Estimates, from a fitted model

Each compound, then its ML-estimated thermal conductivity [W/(m K)]
Mg$_{6}$Ga$_{2}$Ca$_{5}$: 26.2
Nd$_{0.02}$Yb$_{0.98}$VO$_{4}$: 4.18
Zn$_{3}$LaGe$_{3}$N$_{7}$: 4.98
Yb$_{0.7}$Lu$_{0.3}$Mg$_{2}$Bi$_{2}$: 2.18
Cd$_{3}$Yb$_{2}$Te$_{4}$Se$_{2}$: 1.03
Ce$_{2}$SrO$_{4}$: 2.14
Fe$_{4}$TmP$_{12}$ (Im-3): 7.7
Al0.62B0.38N: 24.1
Gd$_{2}$GeTe$_{2}$Br$_{6}$: 0.60
DySi4P12 (#204): 5.3
V$_{2}$Mn$_{3}$Tb$_{3}$Sr$_{6}$O$_{22}$: 1.42
Al$_{2}$SrGeO$_{6}$: 3.54
Cu$_{3}$Sc$_{4}$O$_{9}$: 5.5
Ca$_{0.81}$Sr$_{0.19}$F$_{2}$: 4.29
LiPtBi: 18.7
As$_{3}$Ni: 16.2
CeGeNO2: 4.12
ZrCeP$_{3}$: 2.65
Fe2.85Te0.4O3.6: 2.56
ZrC2O4: 4.72
GaLiC: 21.1
LiEuP: 3.12
Bi$_{6}$Mn$_{2}$Nd$_{3}$Na: 7.0
Ru$_{3}$Y$_{3}$Sb$_{4}$: 5.9
AgK$_{3}$Te$_{2}$: 1.09
Te$_{0.29}$O$_{0.71}$: 3.86
GaSe0.35Te0.65: 6.3
RbAg2P: 0.91
Cd$_{0.34}$Mn$_{0.66}$Te: 1.73
ZrO$_{5}$: 3.43
Pb$_{2}$Tb$_{3}$CsBr$_{5}$Cl$_{9}$: 0.376
CrSe$_{3}$O: 2.28